Machine-learning estimates, not calculations

We ran ML-estimated r2SCAN+rVV10 on the orthorhombic Cs$_2$P$_3$(001)/rhombohedral Ga$_2$O$_3$(10-11) interface and found that its work per unit area to separate the interface into two free surfaces is 0.66 J m-2.